A fitted model's guesses for possibly hypothetical materials

crystal	space group	functional	result
La₅Si₃/6H-SiC (0001) Schottky junction	-	ML-DFT-r2SCAN	specific interface energy γi 1.51 J/m2
MoPd2Au	R3m	ML-DFT-r2SCAN	predicted band gap 0.00 eV